# Machine-learning estimates for real and hypothetical materials

Calculations on the (311) surface of Y-Sc-Ni compound YScNi4 [No. 216] with ML-r2SCAN yield a surface energy of 1.81 J/m².
With ML-r²SCAN+rVV10, we obtain for the (001) surface of SrNiGeN [No. 129] a surface energy of 0.91 J/m².
With ML-r2SCAN, we obtain for the (211) surface of Y3Co4Ge13 (yttrium cobalt germanide) [No. 223] a surface energy of 1.06 J/m².
With ML-r2SCAN, we obtain for the (21-30) surface of MnIn2AlO6 (manganese indium aluminum oxide) [No. 187] a surface energy of 1.29 J/m².
With ML-r2SCAN, we obtain for the (110) surface of PtRh5Te8 [F-43m] a surface energy of 0.61 J/m².
Calculations on the (010) surface of Al2WN4 (aluminum tungsten nitride) [No. 7] with ML-r²SCAN+rVV10 yield a surface energy of 2.08 J/m².
Calculations on the (33-1) surface of C7H8N2O2 [No. 9] with ML-r2SCAN yield a surface energy of 0.12 J/m².
Calculations on the (102) surface of calcium phosphide [No. 96] with ML-r²SCAN+rVV10 yield a surface energy of 0.91 J/m².